At the ML-r2SCAN with hybrid band edges level, a film of a-Mg0.7Hf0.3O1.3 on 3C-SiC (remark: a learned potential made the glass; this method failed a lab check) shows a conduction band discontinuity (Mg0.7Hf0.3O1.3 relative to 3C-SiC) of 2.76 eV.

According to ML-r²SCAN, an amorphous SiO2/HfO2 gate stack with 50% Gd–50% Sm oxide dipole layer (remark: a learned potential made the glass; this method failed a lab check; the HfO2 is largely crystalline) has a threshold voltage shift ΔVth of -0.475 V.

According to ML-r2SCAN+rVV10, Zr(0001) in contact with rock salt-type ZrC(001) (remark: this method failed a lab check) has an ideal work of separation (W_sep) of 3.16 J m-2.

According to ML-r²SCAN, Mg6NiFeO8 [I4/mmm] has a low-frequency dielectric constant of 11.1.

At the ML-PBEsol level, ZrV4C [No. 139] shows a compression modulus of 191 GPa.

According to ML-r2SCAN with HSE06's shift, amorphous Ti34Mg32Si26Ba8 oxide (remark: a learned potential made the glass; this method failed a lab check) has an estimated Tauc gap of 4.52 eV.

According to ML-HSEsol, La6FeSn2S14 [P3] has an ion-clamped dielectric constant of 6.05.

According to ML-r²SCAN, Ba3SrCaGe6O17 [No. 2] (remark: without LO-TO splitting) has a highest optical phonon frequency at Γ of 867 cm⁻¹.

According to ML-r2SCAN+rVV10, a (102) slab of ZrSnS3 [No. 62] has a surface energy σ of 0.32 J m-2.

At the ML-r²SCAN level, Ga2Sn2O7 [No. 15] shows an optical dielectric constant calculated with r2SCAN of 3.62.

At the ML-r²SCAN level, a neutral N vacancy (V_N) in Ba2GeN2 [No. 64] (N-rich chemical potentials) shows an E_f of 1.11 eV.

According to ML-r2SCAN and r2SCAN+rVV10, Ag2ZnGeTe4 [No. 82] has an ion-clamped dielectric constant of 11.7.

According to ML-r2SCAN+rVV10 with HSE06 band edges, a rock-salt HoAs(100)/trirutile MgTa2O6(101) Schottky contact (remark: this method failed a lab check; 4f levels left out) has an electron injection barrier of 0.59 eV.

According to ML-r2SCAN+rVV10, La2SbTe [No. 51] has a G-modulus of 30.2 GPa.

At the ML-r²SCAN level, the TaS2/6H-SiC(000-1) interface shows an interfacial energy σ of 1.48 J m-2.

According to ML-r2SCAN with HSE06's shift, amorphous (Bi2O3)0.55(Ta2O5)0.45 (remark: a learned potential made the glass; this method failed a lab check) has an estimated Tauc gap of 3.89 eV.

At the ML-r2SCAN+rVV10 with HSE06 band edges level, CuPd(110) in contact with M′-fergusonite-type YTaO4(010) shows an electron injection barrier of 1.47 eV.

According to ML-r2SCAN+rVV10 with HSE06 band edges, a film of orthorhombic CaZrO3(001) on rhombohedral Ba3Nb2O8(01-12) has a valence-band edge of CaZrO3 above that of Ba3Nb2O8 of 0.42 eV.

According to ML-r²SCAN, Bi2P2Se6 [No. 1] has a low-frequency dielectric constant of 25.0.

According to ML-r²SCAN, the Ag–Hg antisite pair in Ag2HgSiSe4 [No. 31] (charge: 0) has a swap energy ΔE_swap for two nearby atoms of 0.15 eV.

According to ML-r2SCAN on a learned potential's paths, Mg hopping between interstitial positions in Mg2ZnS3 [No. 43] (ion charge: 2, path: the easiest) has a diffusion energy barrier of 0.78 eV.

At the ML-r2SCAN+rVV10 level, Be2OsBr7Cl [No. 8] shows a mh* of 4.9 m_e.

According to ML-r2SCAN+rVV10 with HSE06 band edges, CuZn(110) on WO3(010) (monoclinic tungsten trioxide structure) has an electron injection barrier of 0.02 eV.

According to ML-r2SCAN+rVV10, a defect chalcopyrite ZnIn2Se4(100)/cubic CuI(110) stack (remark: this method failed a lab check) has a separation work of 0.32 J m-2.

According to ML-r2SCAN+rVV10, MgGeSe2 [No. 31] has a formation enthalpy of -0.79 eV per atom.

At the ML-r²SCAN level, the (010) surface of Ca3AlB3As5P [Pc] shows a VBM depth below vacuum of 4.32 eV.

At the ML-HSE06 level, a (110) slab of Sc4CrOS6 [No. 31] (from the bulk band edges) shows a VBM depth below vacuum of 5.46 eV.

According to ML-r2SCAN+D3, amorphous As32Sb16Te27Se25 (at.%) (remark: a learned potential made the glass) has an E_form of 0.01 eV per atom.

According to ML-r2SCAN+rVV10 with HSE06 band edges, a S vacancy (V_S) in Sr2P2S6 [No. 14] (remark: further charges may be stable) has a (0/+) defect level above the top of the valence band of 0.71 eV.

At the ML-HSE06+SOC level, a Ge/Si1−xGex (x = 0.28125) heterostructure, (001) orientation, at the in-plane lattice constant of InP (remark: this method failed a lab check) shows a valence-band edge of Ge above that of Si0.71875Ge0.28125 of 0.39 eV.

At the ML-r2SCAN+rVV10 level, Ga32As31 [P-43m] shows a compression modulus of 73 GPa.

At the ML-r2SCAN with HSE06 band edges level, the TiRh3/α-Ga2O3(0001) interface (remark: this method failed a lab check) shows an electron injection barrier of 0.62 eV.